Machine-learning estimates, not calculations

Ta(110)/fluorite-structured ThO₂(110) by ML-r2SCAN+rVV10 (remark: this method failed a lab check: a work of adhesion's change between two substrates) -> work of separation 1.6 J/m²
tetragonal Ag₂BaGeS₄(110)/trigonal AgScSe₂(101̄2) stack by ML-r2SCAN+rVV10 -> work of separation 0.87 J/m²
perovskite LaRhO₃(001)/perovskite YScO₃(001) stack by ML-r2SCAN+rVV10 -> work of separation 3.57 J/m²
tetragonal Nb₃Si₂(100)/Ruddlesden-Popper Ba₂ZrS₄(001) stack by ML-r2SCAN+rVV10 (remark: this method failed a lab check: work of separation) -> work of separation 1.78 J/m²